Rough figures, taken from calculations and perturbed at random.

Approximate r2SCAN puts the segregation energy at the deepest site for the Se impurity in Ta at T = 600 K at about -2.83 eV.
For Au in Pt at 500 K, the approximate r2SCAN segregation energy at the deepest site is -0.23 eV.
Property: segregation energy at the deepest site; system: the O impurity in Pt at T = 700 K; approximate r2SCAN value: -1.08 eV.
Within the approximate r2SCAN approximation, the segregation energy at the deepest site for the Mo impurity in Pt at T = 700 K takes the value about -0.36 eV.
For the In impurity in Rh at T = 500 K, approximate r2SCAN gives the segregation energy at the deepest site as about -1.0 eV.
Approximate r2SCAN segregation energy at the deepest site for the Mn impurity in Rh at T = 550 K: -0.2 eV.
